A fitted model's guesses for materials that may not exist (not simulated directly):

## Ti2Ga3 on CdS(0001)
ML-r²SCAN results
interface energy: 0.06 J/m2